ML-r²SCAN predicts that amorphous SiO2/HfO2 with an oxide layer of 50% Rb and 50% Ge (remark: a learned potential made the glass; this method failed a lab check; the HfO2 is largely crystalline) has a ΔVth of -1.126 V.

ML-r²SCAN gives an amorphous SiO2–HfO2 dielectric stack incorporating a layer of Ge–W–O with cation fractions of 50% Ge and 50% W (remark: a learned potential made the glass; this method failed a lab check; the HfO2 is largely crystalline) a ΔVth of -0.198 V.

ML-r²SCAN predicts that an amorphous SiO2–HfO2 dielectric stack incorporating a layer of Ag–Sc–O with cation fractions of 50% Ag and 50% Sc (remark: a learned potential made the glass; this method failed a lab check; the HfO2 is largely crystalline) has a ΔVth of -0.736 V.

ML-r²SCAN predicts that amorphous SiO2/HfO2 with an oxide layer of 50% Be and 50% Y (remark: a learned potential made the glass; this method failed a lab check; the HfO2 is largely crystalline) has a ΔVth of -0.192 V.

ML-r²SCAN gives an amorphous SiO2–HfO2 dielectric stack incorporating a layer of Rb–Nb–O with cation fractions of 75% Rb and 25% Nb (remark: a learned potential made the glass; this method failed a lab check; the HfO2 is largely crystalline) a ΔVth of -1.645 V.

ML-r²SCAN predicts that an amorphous SiO2–HfO2 dielectric stack incorporating a layer of U–Te–O with cation fractions of 75% U and 25% Te (remark: a learned potential made the glass; this method failed a lab check; the HfO2 is largely crystalline) has a ΔVth of -0.391 V.

ML-r²SCAN gives an amorphous SiO2–HfO2 dielectric stack incorporating a layer of Ca–Pb–O with cation fractions of 50% Ca and 50% Pb (remark: a learned potential made the glass; this method failed a lab check; the HfO2 is largely crystalline) a ΔVth of -0.888 V.

ML-r²SCAN gives an amorphous SiO2–HfO2 dielectric stack incorporating a layer of Po–Al–O with cation fractions of 75% Po and 25% Al (remark: a learned potential made the glass; this method failed a lab check; the HfO2 is largely crystalline) a ΔVth of -0.754 V.

ML-r²SCAN gives an amorphous SiO2–HfO2 dielectric stack incorporating a layer of Be–Y–O with cation fractions of 75% Be and 25% Y (remark: a learned potential made the glass; this method failed a lab check; the HfO2 is largely crystalline) a ΔVth of -0.070 V.

ML-r²SCAN predicts that an amorphous SiO2–HfO2 dielectric stack incorporating a layer of Bi–Pm–O with cation fractions of 50% Bi and 50% Pm (remark: a learned potential made the glass; this method failed a lab check; the HfO2 is largely crystalline) has a ΔVth of -0.656 V.

ML-r²SCAN gives amorphous SiO2/HfO2 with an oxide layer of 75% Sr and 25% Zr (remark: a learned potential made the glass; this method failed a lab check; the HfO2 is largely crystalline) a ΔVth of -0.946 V.

ML-r²SCAN predicts that amorphous SiO2/HfO2 with an oxide layer of 50% Li and 50% Ti (remark: a learned potential made the glass; this method failed a lab check; the HfO2 is largely crystalline) has a ΔVth of -0.628 V.